Machine-learning estimates, not calculations

m-hafnium(IV) oxide, complex of Li replacing Hf and Si replacing Hf by estimated HSE06 (remark: shallow levels aren't counted) -> (0/-1) CTL below the CBM 4.56 eV
tetragonal SrTiO3 in I4/mcm, Cl on O's site next to Re on Sr's site by surrogate HSE06 (remark: shallow levels aren't counted) -> donor ionization energy (+1/0) 0.02 eV
elemental silicon, complex of an Au substitutional and a Be substitutional by ML-estimated HSE06 (remark: shallow levels aren't counted) -> donor ionization energy (+1/0) 1.1 eV
beta-trisilicon tetranitride in P6_3/m, no. 176, complex of P replacing Si and the Mn interstitial by ML-HSE06 (remark: shallow levels aren't counted) -> donor ionization energy (+1/0) 2.83 eV
alpha-aluminum(III) oxide, complex of Cl replacing O and Ge replacing Al by ML-HSE06 (remark: shallow levels aren't counted) -> (0/-1) CTL below the CBM 1.02 eV
rutile tin(IV) oxide in P4_2/mnm, no. 136, complex of Si replacing Sn and the N interstitial by ML-HSE06 (remark: shallow levels aren't counted) -> (0/-1) CTL below the CBM 0.21 eV